BiMgSe2I (C2/m); ML-r2SCAN+rVV10 and r2SCAN; electron Frohlich coupling: 1.47
tetragonal BiNb2O8Y (I-4m2); ML-DFT-r2SCAN; electron Frohlich coupling: 3.41
monoclinic BaGeO5Zr (C2/c); ML-DFT-r2SCAN; electron Frohlich coupling: 2.64
Ca2TiO4 (Pbam); ML-DFT-r2SCAN; electron Frohlich coupling: 4.3
orthorhombic BiIO2Sr (Cmcm); ML-DFT-r2SCAN; electron Frohlich coupling: 2.73
cubic ordered DyAl0.125In0.125Ga0.75O3 (Ia-3); ML-DFT-r2SCAN; electron Frohlich coupling: 1.69
tetragonal ordered Na2.5Li2.5MoAsO4 (P4/nmm); ML-DFT-r2SCAN; electron Frohlich coupling: 4.3
rhombohedral ErS2Tl (R-3m); ML-r2SCAN+rVV10 and r2SCAN; electron Frohlich coupling: 2.38
monoclinic ordered Na3Zr0.4Ti0.6Sc3S8 (C2/m); ML-r2SCAN+rVV10 and r2SCAN; electron Frohlich coupling: 3.19
orthorhombic CrO7Te2 (Pmn21); ML-r2SCAN+rVV10 and r2SCAN; electron Frohlich coupling: 5.1
orthorhombic B2O10Rb2Si3 (Fdd2); ML-DFT-r2SCAN; electron Frohlich coupling: 3.60
monoclinic O13Rb2Zr6 (C2/m); ML-DFT-r2SCAN; electron Frohlich coupling: 5.4